Task: estimate the ML-r²SCAN+rVV10 result for Sr4Se3Te [R-3m] (remark: without LO-TO splitting).
Answer: top zone-centre optical mode 189 1/cm

Task: estimate the ML-DFT-r2SCAN result for BaTc2O8 [C2/m] (at 300 kelvin).
Answer: isotopically pure κph 0.90 W m-1 K-1